Output of a DFT surrogate for real and hypothetical materials (not simulated directly)

* monoclinic CsF3Sn (C2/c): ML-r2SCAN+U and HSE06 static ε_r 9.0
* trigonal Ni2S3 (P-31c): ML-r2SCAN intraband plasma frequency 2.22 eV
* orthorhombic Al2BaO7Ra3 (Cmcm), temperature: 300 K: ML-r2SCAN isotopically pure lattice thermal conductivity 1.46 W m⁻¹ K⁻¹
* ThLiSi (P63/mmc), (0001) surface: ML-r2SCAN surface energy per unit area 1.31 J m⁻²
* interface of Al0.4375Ga0.5625Sb with In0.125Al0.625Ga0.25Sb on a (110) GaAs substrate: ML-HSE06 + SOC (remark: this method failed a lab check) hole barrier from Al0.4375Ga0.5625Sb into In0.125Al0.625Ga0.25Sb 0.04 eV
* Ba2SrTiSi2O9 (Cmc21): ML-r2SCAN bulk modulus 85 GPa
* MnInF5 (Pbam): ML-r2SCAN+U heat of formation -2.88 eV per atom
* monoclinic Ce2Cl2O17Te7 (P21), chlorine-on-oxygen antisite defect (Cl(O)), optimal growth conditions for forming the defect: ML-r2SCAN+rVV10 with HSE06 band edges (remark: further charges may be stable) formation energy for E_F in the middle of the band gap 0.78 eV